Machine-learning estimates for possibly hypothetical materials (not simulated directly):

Calculations on Si0.62Mg0.33B0.05OxNy glass (N/(N+O) = 0.27) with ML-r2SCAN+rVV10 (remark: a learned potential made the glass) yield an energy of formation of -2.4 eV/atom.

With ML-r2SCAN+rVV10, we obtain for Si0.78Al0.22OxNy glass (N/(N+O) = 0.5) (remark: a learned potential made the glass) an energy of formation of -2.0 eV/atom.

Calculations on Ba36Se64 glass with ML-r2SCAN+rVV10 (remark: a learned potential made the glass) yield an energy of formation of -1.4 eV/atom.

With ML-r2SCAN+rVV10, we obtain for Ge0.62Te0.38O2 glass (remark: a learned potential made the glass) an energy of formation of -1.5 eV/atom.

With ML-r2SCAN+rVV10, we obtain for S10Sb4Se86 glass (remark: a learned potential made the glass) an energy of formation of 0.1 eV/atom.

Calculations on amorphous Al62Si38 oxynitride with 18% N with ML-r2SCAN+rVV10 (remark: a learned potential made the glass) yield an energy of formation of -2.7 eV/atom.

With ML-r2SCAN+rVV10, we obtain for Nb2O5-ZrO2-BaO glass (36.1 mol% ZrO2 and 13.5 mol% BaO, balance Nb2O5) (remark: a learned potential made the glass) an energy of formation of -3.1 eV/atom.

Calculations on Co52Fe25Nb14Ta9 glass with ML-DFT (r2SCAN) (remark: a learned potential made the glass) yield an energy of formation of 0.1 eV/atom.

Calculations on Bi2O3-La2O3-Nb2O5-K2O glass (40 mol% La2O3, 14 mol% Nb2O5 and 4 mol% K2O, balance Bi2O3) with ML-r2SCAN+rVV10 (remark: a learned potential made the glass) yield an energy of formation of -2.6 eV/atom.

With ML-r2SCAN+rVV10, we obtain for Ag24S76 glass (remark: a learned potential made the glass) an energy of formation of 0.1 eV/atom.

With ML-r2SCAN+rVV10, we obtain for In2O3/WO3-doped TeO2 glass (9.3 mol% In2O3 and 8.7 mol% WO3) (remark: a learned potential made the glass) an energy of formation of -1.3 eV/atom.

Calculations on Al0.36Si0.27B0.21Mg0.16OxNy glass (N/(N+O) = 0.08) with ML-r2SCAN+rVV10 (remark: a learned potential made the glass) yield an energy of formation of -2.8 eV/atom.

Calculations on amorphous Hf75Ti9N8Ca8 oxide with ML-r2SCAN+rVV10 (remark: a learned potential made the glass) yield an energy of formation of -3.6 eV/atom.

With ML-DFT (r2SCAN), we obtain for B13Fe67Ta20 glass (remark: a learned potential made the glass) an energy of formation of 0.1 eV/atom.

Calculations on Nb0.77Zr0.23O2.385 glass with ML-r2SCAN+rVV10 (remark: a learned potential made the glass) yield an energy of formation of -3.0 eV/atom.

Calculations on amorphous Si60Ge25B15 oxide with ML-r2SCAN+rVV10 (remark: a learned potential made the glass) yield an energy of formation of -2.6 eV/atom.

With ML-r2SCAN+rVV10, we obtain for Sr0.91B0.09OxNy glass (N/(N+O) = 0.21) (remark: a learned potential made the glass) an energy of formation of -2.4 eV/atom.

Calculations on HfO2-SiO2-In2O3-La2O3 glass (34.1 mol% SiO2, 6.6 mol% In2O3 and 3.3 mol% La2O3, balance HfO2) with ML-r2SCAN+rVV10 (remark: a learned potential made the glass) yield an energy of formation of -3.3 eV/atom.

Calculations on Ge32S5Se58Y5 glass with ML-r2SCAN+rVV10 (remark: a learned potential made the glass) yield an energy of formation of -0.3 eV/atom.

With ML-r2SCAN+rVV10, we obtain for Si0.07C0.93 glass (density 3.284 g/cm³) (remark: a learned potential made the glass) an energy of formation of 0.6 eV/atom.

With ML-r2SCAN+rVV10, we obtain for S7Sb53Te40 glass (remark: a learned potential made the glass) an energy of formation of 0.0 eV/atom.

Calculations on Al41Zr59 glass with ML-DFT (r2SCAN) (remark: a learned potential made the glass) yield an energy of formation of -0.2 eV/atom.

Calculations on HfO2-Y2O3-Al2O3 glass (22.3 mol% Y2O3 and 5.1 mol% Al2O3, balance HfO2) with ML-r2SCAN+rVV10 (remark: a learned potential made the glass) yield an energy of formation of -3.8 eV/atom.

Calculations on As40Ge18Te42 glass with ML-r2SCAN+rVV10 (remark: a learned potential made the glass) yield an energy of formation of 0.1 eV/atom.

Calculations on Sc2O3-SnO2-Ga2O3 glass (30.2 mol% Sc2O3 and 13.7 mol% Ga2O3, balance SnO2) with ML-r2SCAN+rVV10 (remark: a learned potential made the glass) yield an energy of formation of -2.6 eV/atom.

Calculations on As4Se32Te64 glass with ML-r2SCAN+rVV10 (remark: a learned potential made the glass) yield an energy of formation of 0.1 eV/atom.

With ML-r2SCAN+rVV10, we obtain for Ge11S46Sb15Se28 glass (remark: a learned potential made the glass) an energy of formation of -0.1 eV/atom.

With ML-r2SCAN+rVV10, we obtain for Al0.65Si0.35OxNy glass (N/(N+O) = 0.21) (remark: a learned potential made the glass) an energy of formation of -2.7 eV/atom.

Calculations on Sb37Se48Te15 glass with ML-r2SCAN+rVV10 (remark: a learned potential made the glass) yield an energy of formation of -0.1 eV/atom.

Calculations on Ge21In30Te49 glass with ML-r2SCAN+rVV10 (remark: a learned potential made the glass) yield an energy of formation of -0.1 eV/atom.

With ML-r2SCAN+rVV10, we obtain for amorphous Si71Mg29 oxynitride with 37% N (remark: a learned potential made the glass) an energy of formation of -2.2 eV/atom.

With ML-r2SCAN+rVV10, we obtain for Mg0.55Si0.45OxNy glass (N/(N+O) = 0.15) (remark: a learned potential made the glass) an energy of formation of -2.7 eV/atom.